Estimates, from a fitted model

Columns: ML-estimated lattice constant a [Å]; ML-estimated bulk modulus [GPa]; ML-estimated modulus of elasticity [gigapascals]
YGaSi (#191) 4.166, 83, 140
NaAsH6 (#148) 7.71, 10.9, 20
GdSiZn3 (#99) 4.768, 80, 130
InPd3 (#221) 3.939, 157, 140
DyNi2B2N (#139) 3.575, 200, 230
KMnFeF6 (#150) 8.44, 45.9, 57
Ru4Br3ClO4 (#129) 4.267, 34.3, 55
Sm2Zn2SiO7 (#113) 7.97, 141, 150
CoAgSe2 (#166) 3.579, 75, 63
SmAgSe2 (#166) 5.205, 55, 61
lithium metaarsenite (#148) 7.85, 30.4, 49
Na2MgMn3O8 (#212) 8.29, 109, 120
Fm-3c CaLi0.48Cd12.52 12.38, 50, 66
Ca2Tb3Sb3O14 (#166) 8.26, 153, 200
Fm-3m Al8Cr17Co17Cu8Ni33Pd17 3.652, 175, 210
V0.55Nb0.45S2 (#160) 3.301, 58, 75
CoPt0.6Pd2.4 (#221) 3.733, 200, 190
F-43m Be0.9Hg0.1S 6.82, 96, 130
TaTiAuO6 (#136) 4.584, 189, 200
Zr2FeB2Rh5 (#127) 9.16, 227, 240
P63/m La0.99Pr0.01Br2.25I0.75 9.17, 28.7, 34
P-3c1 Na9Ga3S29P8 9.37, 21.0, 27
LaSiSeO (#129) 4.307, 68, 90
Ti(CdO2)2 (#135) 8.20, 139, 120
Fm-3m Ba6HfO8 10.26, 84, 110
Ca3S2F2 (#199) 5.979, 66, 100